W2Zr2Mn3 (P6/mmm); ML-DFT (PBEsol); compression modulus 222 GPa
orthorhombic K2Zn3SiAs4(211) slab (No. 72), from the bulk band edges; ML-HSE06 hybrid DFT; VBM depth below vacuum 4.09 eV